formula	space group	method	largest spin moment within a sphere [μB]
triclinic Au3Cu2Ga2MnNi3	P1	ML-DFT (r2SCAN)	3.93
orthorhombic FeMnRh	Imma	ML-DFT (r2SCAN)	3.55
PdCoIrSb6	P-31c	ML-DFT (r2SCAN)	0.57
monoclinic BaCr2Te6	C2/m	ML-r2SCAN+rVV10	3.19
orthorhombic HfNi2O5	Cmcm	ML-r2SCAN+U	1.31
cubic CuGaRhZr	F-43m	ML-DFT (r2SCAN)	0.27
monoclinic AgGa16Ni7Y8	Cm	ML-DFT (r2SCAN)	0.29
Zn10FePt17	Pmmn	ML-DFT (r2SCAN)	3.43